Crystal & Space group & System & Theory & Remark & Result \\
\hline
a-Al$_{2}$O$_{3}$ covered by largely disordered OsY & - & - & ML-r2SCAN & a learned potential made the glass & rigid work of separation 4.05 J/m2 \\
UK$_{2}$Sb$_{2}$Se$_{6}$ & No. 12 & Mg$_{\mathrm{Sb}}$ defect & ML-r2SCAN+rVV10 with HSE06 band edges & further charges may be stable & (0/-1) thermodynamic transition level above the valence band edge 0.42 eV \\
Ni$_{5}$Ga$_{3}$ deposited on Si(110), with P segregation & - & - & ML-r2SCAN with HSE06 band edges & this method failed a lab check & Φ$_{Bn}$ 0.38 eV \\
I$\bar{4}$ Cu$_{2}$ZnGeTe$_{4}$(001) with a Pnma NiGe(001) overlayer & - & - & ML-r2SCAN+rVV10 with HSE06 band edges & this method failed a lab check & Φ$_{Bn}$ 0.07 eV \\
a-Sn$_{0.9}$Sc$_{0.1}$O$_{1.95}$ deposited on GaN & - & - & ML-r2SCAN with hybrid band edges & a learned potential made the glass; this method failed a lab check & conduction band step from GaN to Sn$_{0.9}$Sc$_{0.1}$O$_{1.95}$ -1.01 eV \\
P6$_{3}$/mmc MoTe$_{2}$(0001) with a Pbam Ti$_{9}$Se$_{2}$(010) overlayer & - & - & ML-r2SCAN+rVV10 with HSE06 band edges & this method failed a lab check & Φ$_{Bn}$ 0.33 eV \\
GdBiV5O14(AsO4) & C2 & - & ML-r2SCAN & - & bulk modulus B 44.2 GPa \\
a-Co$_{52}$Li$_{42}$C$_{6}$ & - & - & ML-r2SCAN & a learned potential made the glass & formation energy relative to the pure elements 0.12 eV/atom \\
non-crystalline Si$_{0.6}$B$_{0.28}$Ba$_{0.12}$O$_{0.925}$N$_{0.543}$ & - & - & ML-r2SCAN with HSE06's shift & a learned potential made the glass; this method failed a lab check & estimated optical gap E$_{opt}$ from Tauc extrapolation 5.16 eV \\
Cu$_{2}$AgPS$_{4}$ & No. 31 & - & ML-r2SCAN+rVV10 & - & lattice contribution to the thermal conductivity at 300 K (directional average, single isotope per element, r2SCAN + BTE) 1.25 W m-1 K-1 \\
non-crystalline Ge$_{7}$Si$_{19}$Sb$_{25}$Te$_{49}$ & - & - & ML-HSE06 & a learned potential made the glass & estimated E$_{g}$ excluding tail states 1.45 eV \\
AlLa$_{3}$O$_{6}$(110) & No. 36 & - & ML-r2SCAN+rVV10 & - & IP 4.83 eV \\
a-In$_{0.9}$Ge$_{0.1}$O$_{1.33}$N$_{0.15}$ deposited on 4H-SiC & - & - & ML-r2SCAN with hybrid band edges & a learned potential made the glass; this method failed a lab check & conduction band step from 4H-SiC to In$_{0.9}$Ge$_{0.1}$O$_{1.33}$N$_{0.15}$ -1.85 eV \\
platinum containing dissolved gold at 700 kelvin & - & - & ML-r2SCAN & - & GB segregation free energy -0.15 eV \\
Fd-3m TiW(111) [bcc (111)] on P21/m In6S7(001) & - & - & ML-r2SCAN+rVV10 with HSE06 band edges & this method failed a lab check & Φ$_{Bn}$ 0.02 eV \\
TiMnMgO$_{4}$ & No. 74 & - & ML-r2SCAN+U & - & formation enthalpy -2.85 eV/atom \\
Cs$_{5}$Sb$_{8}$(100) & No. 14 & from the bulk band edges & ML-r2SCAN & - & IP 2.93 eV \\
Ba6SeS5 & C2/m & - & ML-r2SCAN+rVV10 & - & hole effective mass m$_{h}$* 1.01 m_0 \\
Mo2Se3S & P3m1 & (0001) surface, from the bulk band edges & ML-r2SCAN & - & IP 5.25 eV \\
C$_{6}$H$_{8}$MnO$_{4}$S$_{2}$ & No. 18 & - & ML-r2SCAN+rVV10 & - & formation enthalpy -0.55 eV/atom \\
a-SiO$_{2}$/a-HfO$_{2}$ heterostructure with a ternary oxide interlayer of 50 cation% Sm and 50 cation% Sr & - & - & ML-r2SCAN & a learned potential made the glass; this method failed a lab check; the HfO2 is largely crystalline & threshold-voltage change (ΔV$_{TH}$) -0.892 V \\
Mo$_{4}$Sr$_{3}$BaN$_{8}$O$_{4}$ & No. 81 & - & ML-r2SCAN & - & hole effective mass m$_{h}$* 2.15 m_0 \\
AgBa$_{2}$I$_{3}$ & No. 11 & neutral Va$_{\mathrm{I}}$ defect, at the I-rich extreme & ML-r2SCAN+rVV10 & - & formation energy E$_{f}$ 3.27 eV \\
TiTe$_{2}$/monolayer MoSi$_{2}$N$_{4}$ junction & - & - & ML-r2SCAN+rVV10 with HSE06 band edges & this method failed a lab check & Φ$_{Bn}$ 1.36 eV \\